Estimated by a model fitted to DFT

With ML-HSE06, we obtain for a Ge atom occupying a Zr site next to a Co atom at an interstitial site in monoclinic ZrO2 (remark: shallow levels aren't counted) an energy of the -1/-2 transition below the conduction band bottom of 0.83 eV.
Calculations on a single Ni interstitial with an extra C atom between lattice sites as its nearest neighbour in monoclinic HfO2 with surrogate HSE06 (remark: shallow levels aren't counted) yield a -2/-3 transition level relative to the CBM (downward) of 0.38 eV.